AgGeNaO3 (P2_12_12_1, no. 19) by ML-r²SCAN → C44 25 GPa
As3C4Ca4 (P-1, no. 2) by ML-r²SCAN → C44 22 GPa
Ba3Sr3Mn8Ni2O20 (P63/mmc) by ML-r2SCAN+U → C44 60 GPa
BaCaNi3 (P3m1, no. 156) by ML-r2SCAN+rVV10 → C44 1 GPa
GaTb2 (I4_1/amd, no. 141) by ML-r²SCAN → C44 33 GPa
Au3Fr2Ga (Pmm2, no. 25) by ML-r²SCAN → C44 11 GPa
HfZn7Sb7IrAu15 (P1) by ML-r²SCAN → C44 24 GPa
CuInSc (Amm2, no. 38) by ML-r²SCAN → C44 51 GPa
Fe2NbBa (P2/m) by ML-r²SCAN → C44 14 GPa
C12H14I2O (P2_1, no. 4) by ML-r2SCAN+rVV10 → C44 5 GPa
Ag2CaSnTe4 (I-42m) by ML-r2SCAN+rVV10 and r2SCAN → C44 8 GPa
Mg3TeSe2 (Cc) by ML-r2SCAN+rVV10 → C44 18 GPa
La3PSe2 (C2/m) by ML-r2SCAN+rVV10 → C44 64 GPa
Ca3In2RuZr3 (P-62m, no. 189) by ML-r2SCAN+rVV10 → C44 37 GPa
Sb3Sc2Zr5 (Immm, no. 71) by ML-r2SCAN+rVV10 → C44 39 GPa
AuCoF6 (P-1, no. 2) by ML-r2SCAN+rVV10 → C44 26 GPa